Estimates, from a fitted model

# ML-estimated band gap [eV]
SSeHf: 1.51
HoZnO3: 4.05
Nd2Ta2VAsO12: 3.36
Bi1.1Sb0.9Te3: 0.15
Cu0.981Fe0.016Co0.004S0.92Te0.08: 0.91
BaSe0.76Te0.24: 3.27
Ge3As2: 0.78
Rb0.6Cs0.4SnI3: 1.45
NF3: 9.68
Sn3S3Ir2: 0.74
CuAl0.17Ga0.83Te2: 1.39
Sr2.25Ba0.75GaP3: 1.21
BeSi0.25Ge0.75N2: 5.05
HoBeCl5: 6.71
RePtO3: 0.74
AlCu5Te4: 1.54
CsPrHgTe3: 1.68
Cr2SnO4 [Fddd]: 2.11
Ga0.02TePb0.98: 0.33
Cu7GeSe5Cl: 1.34
Li2Ga2GeSe6: 2.61
Bi0.7Dy0.3VO4 [I41/amd]: 2.62
CoSb2IrSeS: 0.65
Cd2Sb1.9Bi0.1O7: 3.14
LiHgP: 0.63
Ta2NiTe5: 0.06
NiTeS3: 0.99
BaAl2As2O7: 4.68
PbSe0.75S0.25 [Fm-3m]: 0.25
KCeCdSe3: 2.28
K2VAg0.6Cu0.4Te4: 0.84
Sc1.5Er0.5CuTe4: 0.34